Surrogate-model predictions

surrogate r2SCAN predicts that the +2 state of S in interstitial configuration in LiTaO3 (rhombohedral) has a migration barrier of 1.3 eV.
ML-r2SCAN gives the -4 state of Fe_Hf–V_Hf pair in HfO2 (polar orthorhombic) a kinetic barrier to long-range diffusion of 2.47 eV.
surrogate r2SCAN gives the Bi_Si-V_Si pair with charge -1 in SiC in P63mc (4H) a hopping barrier for long-range diffusion of 4.26 eV.
estimated HSE06 predicts that migration of interstitial Na in ZrO2 in P21/c (monoclinic, charge +1) has a migration enthalpy of 2.32 eV.
ML-HSE06 predicts that K_Al bound to a nearest-neighbour Al vacancy with charge -5 in Al2O3 (corundum) has a migration barrier of 2.71 eV.
surrogate HSE06 gives interstitial Ca in charge state +2 in GeO2 in P42/mnm (rutile) a rate-limiting migration barrier of 0.43 eV.
ML-HSE06 predicts that interstitial N carrying total charge +3 in Cu2O (cuprite) has a migration barrier of 1.08 eV.